monoclinic SrAcLaO4 (space group P21/c) by ML-r²SCAN, of the electrons alone, at long wavelengths => refractive index 2.0
Ag(110)/SrTl(110) by ML-r²SCAN+rVV10 => junction contact potential 1.1 eV
Ti16H14Tm2O (space group P-1) by ML-r²SCAN+rVV10 => volumetric mass density 5.4 g/cm³
CaMnRbCo3 (space group Cc) by ML-DFT-r2SCAN => absolute DOS spin polarization at E_F 2 %